crystal & symmetry & method & result \\
\hline
MgBe$_3$Te$_4$ & #6 & ML-r2SCAN & cohesion energy 3.3 eV per atom \\
Th$_2$ZrSi$_4$Bi$_2$Pd$_{13}$ & #87 & ML-r2SCAN & solar absorptivity of the opaque material 43 % \\
Bi$_2$MgTiO$_6$ & #14 & ML-r2SCAN & universal anisotropy factor A$_U$ 0.19 \\
W$_2$GeSe$_2$S$_4$ & #156 & ML-HSE06 & estimated band-gap energy (incl. SOC) 0.8 eV \\